Approximate values from a learned model for real and hypothetical materials (not first-principles results):

* V6FeNi (space group Fm-3m), (211) surface: ML-r²SCAN work function 4.0 eV
* TiN(001) on Mo-ended MoC(0001) (tungsten carbide structure): ML-r2SCAN+rVV10 (remark: this method failed a lab check) interface separation energy 2.7 J/m²
* BaGdCuTe3 (space group Cmcm, No. 63), neutral vacancy on the Te sublattice, Te-rich conditions: ML-r2SCAN+rVV10 formation enthalpy 3.4 eV
* Th3Ta21TlV3C26 (space group I4/mmm, No. 139): ML-r²SCAN formation energy from the elements -0.6 eV per atom